Hf5In6Ti (Immm) was studied in ML-r2SCAN, where its bare plasma frequency ω_pl equals 3.94 eV. Within ML-r²SCAN+rVV10, R-3m Sb(0001) on Cmcm ZrSi2(021), fit 4 (remark: this method failed a lab check) is found to have an ideal work of separation (W_sep) of 0.82 J/m². Pm-3m ZrIr3(100) on I-42d CuBS2(110) was studied in ML-r²SCAN+rVV10 (remark: this method failed a lab check), where its ideal work of separation (W_sep) equals 2.57 J/m². AgCuSc3 (I4mm) was studied in ML-PBEsol, where its resistivity ρ at 300 K equals 45.8 μΩ·cm. Within ML-HSE06, amorphous SiO2-La2O3-Al2O3 (molar ratio 71.8:14.7:13.5) (remark: a learned potential made the glass) is found to have an estimated band gap including tail states of 5.71 eV. ZrGa on 3C-SiC(001) was studied in ML-r²SCAN with HSE06 band edges (remark: this method failed a lab check), where its electron Schottky barrier equals 0.50 eV. Within ML-HSE06 + SOC, the interface of CdSe0.625S0.375 with InP on In0.875Al0.125As(001) (remark: this method failed a lab check) is found to have a ΔE_v (CdS0.375Se0.625 relative to InP) of -0.59 eV. ScGaO3 (Pm-3m) was studied in ML-r²SCAN+U, where its rigidity modulus equals 88 GPa.